Estimated by a model fitted to DFT

Compound & Method & Remark & Work of separation W$_{sep}$ [J m-2] \\
\hline
stannite Ag$_{2}$ZnSnS$_{4}$(110)/delafossite CuCrO$_{2}$(1$\bar{1}$02) stack & ML-r2SCAN+rVV10 & - & 0.87 \\
cubic SrTl(100)/trigonal La$_{2}$O$_{3}$(0001) stack & ML-r2SCAN+rVV10 & this method failed a lab check: work of separation & 0.77 \\
tetragonal Rb$_{2}$CaH$_{4}$(001)/hexagonal BN(0001) stack & ML-r2SCAN+rVV10 & - & 0.25 \\
Pm-3m ErMg(110) on I-43d Th3Sb4(110) & ML-r2SCAN+rVV10 & this method failed a lab check: work of separation & 1.74 \\
cubic CoSi(110)/fcc Pd(111) stack & ML-r2SCAN+rVV10 & - & 4.08 \\
cubic La$_{2}$O$_{3}$(110)/rhombohedral BaTiO$_{3}$(11$\bar{2}$0) stack & ML-r2SCAN+rVV10 & - & 1.72 \\
B2 PrMg(100)/trigonal NiTe$_{2}$(0001) stack & ML-r2SCAN+rVV10 & - & 2.16 \\
Pm-3m SrMnO3(100) on Pnma MoO3(100) & ML-r2SCAN+rVV10 & - & 1.12 \\